# Machine-learning estimates for known or invented materials

formula  symmetry  system  functional  remark  result
CaY3Si2Pd6(111) surface  Cmm2  -  ML-r2SCAN  -  WF 3.34 eV
VSr2N3  Cmcm  -  ML-HSE06  -  estimated band-gap energy 1.80 eV
Mo5Al24  I-43m  -  ML-r2SCAN  -  ω_p 2.06 eV
C4H10ClN  Pnma  -  ML-HSE06  -  estimated band-gap energy 6.90 eV
Nb2Ga5As5(20-3) surface  C2/m  -  ML-r2SCAN  -  specific surface energy 0.58 J m⁻²
Hf4Ta11  C2/m  -  ML-PBEsol  -  G 53 GPa
Ru3Sc3Ti  P-6m2  -  ML-r²SCAN, quasi-harmonic to first order  -  average linear CTE at room temperature (r2SCAN) 8.5 ×10⁻⁶ K⁻¹
Al-terminated V2AlC (0001)–Au (111) interface  -  -  ML-r²SCAN+rVV10  this method failed a lab check  W_sep 3.06 J m⁻²
AlPt2  Immm  (001) surface  ML-PBEsol  -  WF 5.09 eV
Ca2Te5W7Se11  P-6m2  -  ML-r²SCAN and r²SCAN+rVV10  -  high-frequency dielectric constant ε_∞ 11.7
P63mc CdSe(0001)A on P6/mmm YCu5(0001)  -  -  ML-r²SCAN+rVV10  this method failed a lab check  W_sep 1.79 J m⁻²
aluminum containing dissolved iodine at 550 kelvin  -  -  ML-r2SCAN  -  intergranular segregation free energy -1.79 eV
YAsS(210) surface  Pnma  -  ML-r2SCAN  -  WF 4.03 eV
AgCr3O5  C2/m  -  ML-r2SCAN  -  G 61 GPa
1L-GeS/Bi (01-12) interface  -  -  ML-r²SCAN+rVV10 with HSE06 band edges  this method failed a lab check  n-type barrier height 1.10 eV
SbHF2  Cmcm  -  ML-HSE06+D3  -  estimated band-gap energy 4.32 eV